formula; space group; theory; remark; highest optical phonon frequency at Γ [cm^-1]
CaTa3FeCu8; P213, no. 198; ML-DFT-r2SCAN; without LO-TO splitting; 312
YScCoSe3S; P1; ML-DFT-r2SCAN; without LO-TO splitting; 321
GaGe2As; Pmn21, no. 31; ML-r2SCAN+rVV10; without LO-TO splitting; 292
SrLu2O4; P63; ML-r2SCANh; without LO-TO splitting; 650
K24MgCu2SnSb6Se7; P21, no. 4; ML-r2SCAN+rVV10; without LO-TO splitting; 269
SrLa6Ag; Cc; ML-DFT-r2SCAN; without LO-TO splitting; 130
SrCrO4; I41/amd, no. 141; ML-DFT-r2SCAN; without LO-TO splitting; 952
TiNb2SiO9; P212121, no. 19; ML-DFT-r2SCAN; without LO-TO splitting; 1065
Ti7GeO16; Cm, no. 8; ML-DFT-r2SCAN; without LO-TO splitting; 852
Cu6Ta5; C2/c; ML-DFT-r2SCAN; without LO-TO splitting; 259
Be10O7N2; R3m, no. 160; ML-DFT-r2SCAN; without LO-TO splitting; 1034
Ba3FeTaO7; I4mm, no. 107; ML-r2SCAN+U; without LO-TO splitting; 735